orthorhombic SnRu63 (Fmm2) by ML-r²SCAN → formation energy 0.03 eV atom⁻¹